Estimates, from a fitted model

# ML-estimated Debye θ [K]; ML-estimated thermal conductivity [W m⁻¹ K⁻¹]; ML-estimated modulus of elasticity [GPa]; ML-estimated volume per atom [Å³]
K₂.₉₇Ag₀.₀₃SbSe₄, 146 0.69 14.9 32.2
YbNaTe₂, 167 1.26 43.3 30.5
Ni₂.₆₆Ir₄.₉₆Pt₀.₀₄B₂, 318 18.5 292 11.66
LaFe1.3Si0.7, 254 2.48 80 20.2
Mg₄KSb₃, 206 2.18 29.2 30.0
B₂CuPd₃, 308 29.7 147 11.61
Mn₂RbSe₃, 171 1.72 27.3 27.4
CeTaNb, 153 11.1 66 22.8